Neural-network predictions for known or invented materials:

Y2Ag2Te3S in Cm
functional: ML-HSE
predicted Eg: 1.30 eV

potassium niobium oxide (KNb3O8) in C2/m
functional: ML-HSE
predicted Eg: 4.16 eV

Cs2(UO2)2(SeO4)3 in P-42_1m
functional: ML-HSE
predicted Eg: 4.37 eV

magnesium boride (MgB26) in P-4n2
functional: ML-HSE06+D3
predicted Eg: 2.07 eV

RaSeF in C2/m
functional: ML-HSE
predicted Eg: 2.92 eV

potassium lithium cadmium fluoride (K2LiCdF6) in Fm-3m
functional: ML-HSE
predicted Eg: 0.00 eV

scandium aluminum selenide (ScAlSe3) in Cmc2_1
functional: ML-HSE06+D3
predicted Eg: 2.30 eV

CsCuPd3PbF11 in P312
functional: ML-HSE
predicted Eg: 2.97 eV